Task: estimate the ML-r2SCAN with HSE06's shift result for amorphous Te0.67Lu0.27Ta0.06O1.895 (remark: a learned potential made the glass; this method failed a lab check).
Answer: predicted Tauc gap 3.79 eV

Q: What does ML-r2SCAN with HSE06's shift give for amorphous HfLaOxNy (Hf:La = 67:33, O:N = 79:21) (remark: a learned potential made the glass; this method failed a lab check)?
A: The predicted Tauc gap is 3.81 eV.

Q: What does ML-r2SCAN with HSE06's shift give for amorphous B50Si39Ca11 oxide (remark: a learned potential made the glass; this method failed a lab check)?
A: The predicted Tauc gap is 7.36 eV.

Task: estimate the ML-r2SCAN with HSE06's shift result for amorphous B0.62La0.32Si0.06O1.53 (remark: a learned potential made the glass; this method failed a lab check).
Answer: predicted Tauc gap 6.53 eV

Q: What does ML-r2SCAN with HSE06's shift give for amorphous Al63Si23La14 oxynitride with 8% N (remark: a learned potential made the glass; this method failed a lab check)?
A: The predicted Tauc gap is 5.83 eV.

Task: estimate the ML-r2SCAN with HSE06's shift result for amorphous Al0.56Ti0.18Zr0.14Ta0.12O1.78 (remark: a learned potential made the glass; this method failed a lab check).
Answer: predicted Tauc gap 4.42 eV

Task: estimate the ML-r2SCAN with HSE06's shift result for amorphous Al64Te19Pb12Ti5 oxide (remark: a learned potential made the glass; this method failed a lab check).
Answer: predicted Tauc gap 4.07 eV

Q: What does ML-r2SCAN with HSE06's shift give for amorphous Al0.63Ca0.37O1.315 (remark: a learned potential made the glass; this method failed a lab check)?
A: The predicted Tauc gap is 5.40 eV.

Q: What does ML-r2SCAN with HSE06's shift give for amorphous Nb0.47Zr0.31P0.22O2.345 (remark: a learned potential made the glass; this method failed a lab check)?
A: The predicted Tauc gap is 4.40 eV.

Q: What does ML-r2SCAN with HSE06's shift give for amorphous Sb18Se39Zr43 (remark: a learned potential made the glass; this method failed a lab check)?
A: The predicted Tauc gap is 1.90 eV.

Q: What does ML-r2SCAN with HSE06's shift give for amorphous Sn0.47Ga0.33Sc0.11In0.09O1.735 (remark: a learned potential made the glass; this method failed a lab check)?
A: The predicted Tauc gap is 2.77 eV.

Task: estimate the ML-r2SCAN with HSE06's shift result for amorphous TiAlBaBOxNy (Ti:Al:Ba:B = 61:19:13:7, O:N = 50:50) (remark: a learned potential made the glass; this method failed a lab check).
Answer: predicted Tauc gap 3.11 eV

Q: What does ML-r2SCAN with HSE06's shift give for amorphous As26Ge46Se28 (remark: a learned potential made the glass; this method failed a lab check)?
A: The predicted Tauc gap is 0.59 eV.

Q: What does ML-r2SCAN with HSE06's shift give for amorphous Zr0.48Ta0.31La0.21O2.05 (remark: a learned potential made the glass; this method failed a lab check)?
A: The predicted Tauc gap is 4.98 eV.

Task: estimate the ML-r2SCAN with HSE06's shift result for amorphous Al0.74P0.12Si0.08B0.06O1.66 (remark: a learned potential made the glass; this method failed a lab check).
Answer: predicted Tauc gap 6.18 eV

Q: What does ML-r2SCAN with HSE06's shift give for amorphous Ge18Sn2Se80 (remark: a learned potential made the glass; this method failed a lab check)?
A: The predicted Tauc gap is 1.66 eV.